formula & symmetry & theory & hole effective mass m$_p$* [m0] \\
\hline
potassium silver phosphide (K$_2$AgP) & Cmcm, #63 & ML-r2SCAN & 3.12 \\
lithium lutetium oxide (Li$_{10}$Lu$_{10}$O$_{19}$) & C2, #5 & ML-r2SCAN & 2.06 \\
Ge$_2$HfMn$_3$O$_{14}$Pb$_2$ & P$\bar{1}$, #2 & ML-r2SCAN+rVV10 & 3.4 \\
Na$_2$O$_{12}$Te$_4$W & Amm2, #38 & ML-r2SCAN & 2.12 \\
Cl$_7$Sc$_3$Te & P3m1, #156 & ML-r2SCAN+U+rVV10 & 2.43 \\
BaLi$_2$O$_2$PbS$_2$ & P$\bar{1}$, #2 & ML-r2SCAN & 1.98 \\
Ag$_2$Bi$_2$Ca$_3$I$_{17}$Li$_3$ & P1, #1 & ML-r2SCAN+rVV10 & 2.38 \\
thallium indium gallium phosphide (TlIn$_4$Ga$_2$P$_{11}$) & I$\bar{4}$, #82 & ML-r2SCAN & 0.67 \\